Summary
cubic NaCrPtF$_{6}$ (space group Fd$\bar{3}$m)
ML-estimated lattice constant a: 8.2 Angstrom
Summary
HfZrTaVC$_{4}$
ML-estimated nanoindentation hardness: 2100 HV